Machine-learning estimates, not calculations

* monoclinic ZrO2 in P21/c, S on O's site next to Y on Zr's site: ML-estimated hybrid DFT (HSE06) E_bind ((S_O-Y_Zr)⁻¹ formed from S_O⁰ + Y_Zr⁻¹, energy released on pairing) 0.16 eV